In place of calculations or measurements, all entries below give a machine-learned model's estimate of what the named method would yield. Some random noise has been added.

According to surrogate r2SCAN, the dopant segregation energy (best interface site relative to the semiconductor interior, negative if the interface is preferred) for a substitutional Bi atom at the buried interface of amorphous In0.8Nb0.2O1.7-covered Si(001) (remark: an idealized interface; a learned potential made the glass) equals -0.9 eV.
With surrogate HSE06, the pair binding strength (energy by which the neutral pair lies below its separate neutral constituents) for Be at a site normally held by Hf directly beside the Zn interstitial in HfSiO4 is 8.8 eV.
The table lists the surrogate r2SCAN interfacial dopant segregation energy for one N atom in place of a host Si atom at the interface that SiGe(001) forms with VRh3 (relaxed from COD 1523066) (remark: an idealized interface) as about -1.8 eV.
The short answer is that the surrogate r2SCAN interface segregation energy (lowest-energy interface site minus semiconductor bulk site) for the IrGe/Si(111) heterointerface hosting interstitial Ag (remark: an idealized interface) is -2.25 eV.
Within the surrogate HSE06 approximation, the defect-pair binding energy for a defect pair in Ge with the Pt-on-Ge substitution next to the Nb interstitial (remark: all defects neutral) takes the value 2.00 eV.
Note that the surrogate r2SCAN segregation energy for a single Au interstitial located at the Si(111)/Mg (hcp) boundary (remark: an idealized interface) is about -3.4 eV.
Based on surrogate HSE06, the defect-pair binding energy for the F_i defect and one S atom in an interstitial position on neighbouring sites in GaN (remark: all defects neutral) is estimated at about 1.42 eV.
If you need the work of separation after relaxation for a film of CuPd(110) on tetragonal zirconia-type HfO2(101) with F at a dose of 3.3e14 cm^-2 at the interface (remark: not checked against measurements), surrogate r2SCAN gives 0.95 J/m2.
Our surrogate r2SCAN estimate of the relaxed separation energy per unit area for an interface holding O at a coverage of 0.40 ML between Pt(001) and RuO2(101) (rutile structure) (remark: not checked against measurements) is 1.28 J/m2.
The pairing energy (isolated neutral defects minus neutral pair, positive if bound) obtained with surrogate HSE06 for the 1NN complex of a single Ru atom replacing Ti with substitutional Mo on the Sr site in SrTiO3 is 3.4 eV.
Modelling an interface between HfSi (FeB type) and SiGe(110) containing the Hf_i defect (remark: an idealized interface) with surrogate r2SCAN, one finds that the segregation energy is -2.74 eV.
Question: For Pd(001) deposited over Si at a coverage of 3/4 ML on HfO2(-111) (baddeleyite structure) (remark: this method failed a lab check: a work of adhesion's change between two substrates), what is the relaxed separation energy per unit area in surrogate r2SCAN+rVV10? Answer: about 1.48 J/m2.
The surrogate r2SCAN+rVV10 number for the relaxed work of separation of Cu(111) on Zr-ended aluminium diboride-type ZrB2(0001) with C at 3.3 atoms per nm² between them (remark: this method has passed no lab check, and failed one on pairs that react) is 4.0 J/m².
Density functional theory with surrogate r2SCAN puts the relaxed separation work for α-MoB-type WB(112) coated with TiN(001), with 10.4 S atoms per square nanometre at the boundary (remark: not checked against measurements) at about 0.49 J/m².
For Nb(110)/MgO(001) (rock salt structure) with B at 12.8 atoms per nm² between film and substrate (remark: this method failed a lab check: a work of adhesion's change between two substrates), we find the surrogate r2SCAN+rVV10 relaxed work of separation (impurity left on the energetically preferred surface) to be 0.6 J/m2.
Within surrogate HSE06, the association energy (energy released on pairing, with all species neutral) for an added H atom on top of the layer trapped at the V_S defect in monolayer WS2 comes to 3.2 eV.
For the Cl_i defect directly beside Y on the Zn sublattice in ZnS, the pair binding energy (neutral charge states, negative if unbound) expected from surrogate HSE06 is about 3.46 eV.
